Output of a DFT surrogate (not simulated directly):

| formula | functional | remark | formation energy per atom [eV/atom] |
|---|---|---|---|
| melt-quenched amorphous oxygen-hydrogen (93 at.% O and 7 at.% H, 2.440 g/cc) | ML-r2SCAN+rVV10 | a learned potential made the glass | -0.45 |
| melt-quenched amorphous Si-Zn-Hf-O (cation ratio Si:Zn:Hf = 52:25:23) | ML-r2SCAN+rVV10 | a learned potential made the glass | -2.88 |
| melt-quenched amorphous Bi-Nb-Al-O (cation ratio Bi:Nb:Al = 46:37:17) | ML-r2SCAN+rVV10 | a learned potential made the glass | -2.32 |
| melt-quenched amorphous indium-zirconium-antimony (37 at.% In, 22 at.% Zr and 41 at.% Sb) | ML-r2SCAN+rVV10 | a learned potential made the glass | -0.17 |
| melt-quenched amorphous Zn-W-Ga-O (cation ratio Zn:W:Ga = 73:20:7) | ML-r2SCAN+rVV10 | a learned potential made the glass | -1.82 |
| melt-quenched amorphous Si-Al-W-O (cation ratio Si:Al:W = 68:25:7) | ML-r2SCAN+rVV10 | a learned potential made the glass | -2.93 |
| melt-quenched amorphous tungsten-hydrogen (85 at.% W and 15 at.% H, 2.134 g/cc) | ML-r2SCAN+rVV10 | a learned potential made the glass | 0.50 |
| amorphous copper-zirconium-cobalt-boron (71 at.% Cu, 17 at.% Zr, 4 at.% Co and 8 at.% B) | ML-r²SCAN | a learned potential made the glass | -0.03 |
| melt-quenched amorphous Hf24.6La13.2O48.5N13.7 | ML-r2SCAN+rVV10 | a learned potential made the glass | -3.28 |
| a-Cu3Mo2 | ML-r²SCAN | a learned potential made the glass | 0.29 |
| melt-quenched amorphous In-Ga-Hf-Zn-O (cation ratio In:Ga:Hf:Zn = 32:28:21:19) | ML-r2SCAN+rVV10 | a learned potential made the glass | -2.27 |
| melt-quenched amorphous In/Zr-doped ZnO (14 cation % In and 5 cation % Zr) | ML-r2SCAN+rVV10 | a learned potential made the glass | -1.71 |
| amorphous Se27In26Te17S30 | ML-r2SCAN+rVV10 | a learned potential made the glass | -0.37 |
| amorphous Ge24As21Sb14Te41 | ML-r2SCAN+rVV10 | a learned potential made the glass | 0.07 |
| melt-quenched amorphous Ti-Nb-La-O (cation ratio Ti:Nb:La = 60:22:18) | ML-r2SCAN+rVV10 | a learned potential made the glass | -3.32 |
| melt-quenched amorphous Nb-W-Ti-La-O (cation ratio Nb:W:Ti:La = 41:26:17:16) | ML-r2SCAN+rVV10 | a learned potential made the glass | -2.86 |